Estimates from a network trained on simulations for possibly hypothetical materials (not first-principles results)

[ML-r2SCAN+U shifted to the HSE06 gap] Cu11Mg4O15 (Pmm2): lowest photon energy with direct absorption coefficient α_dir ≥ 1 μm⁻¹ = 3.17 eV
[ML-r2SCAN+rVV10 shifted to the HSE06 gap] C12H12P2O4S2 (C2/c, No. 15): lowest photon energy with direct absorption coefficient α_dir ≥ 1 μm⁻¹ = 4.06 eV
[ML-r2SCAN shifted to the HSE06 gap] Pu2AlGa2P5O21 (P-1, No. 2): lowest photon energy with direct absorption coefficient α_dir ≥ 1 μm⁻¹ = 3.37 eV
[ML-r2SCAN shifted to the HSE06 gap] Li8NpTePtO8 (P2_1, No. 4): lowest photon energy with direct absorption coefficient α_dir ≥ 1 μm⁻¹ = 2.66 eV
[ML-r2SCAN+rVV10 shifted to the HSE06 gap] C9H14As4O3 (Pc): lowest photon energy with direct absorption coefficient α_dir ≥ 1 μm⁻¹ = 4.40 eV
[ML-r2SCAN shifted to the HSE06 gap] barium metavanadate (BaV2O6) (C222, No. 21): lowest photon energy with direct absorption coefficient α_dir ≥ 1 μm⁻¹ = 4.58 eV
[ML-r2SCAN+rVV10 shifted to the HSE06 gap] C14H15N5O (P-1, No. 2): lowest photon energy with direct absorption coefficient α_dir ≥ 1 μm⁻¹ = 3.61 eV
[ML-r2SCAN+rVV10 shifted to the HSE06 gap] C12H11BrO2 (P21): lowest photon energy with direct absorption coefficient α_dir ≥ 1 μm⁻¹ = 4.11 eV
[ML-r2SCAN+rVV10 shifted to the HSE06 gap] Na2OsCl4F2 (I4/mmm, No. 139): lowest photon energy with direct absorption coefficient α_dir ≥ 1 μm⁻¹ = 3.24 eV
[ML-r2SCAN+U shifted to the HSE06 gap] Rb3NpF7 (Cm): lowest photon energy with direct absorption coefficient α_dir ≥ 1 μm⁻¹ = 6.96 eV
[ML-r2SCAN shifted to the HSE06 gap + SOC] Pb3S2I2 (C2/m, No. 12): lowest photon energy with direct absorption coefficient α_dir ≥ 1 μm⁻¹ = 1.62 eV
[ML-r2SCAN shifted to the HSE06 gap] RbBa2NaLa4Np (P-31c, No. 163): lowest photon energy with direct absorption coefficient α_dir ≥ 1 μm⁻¹ = 0.87 eV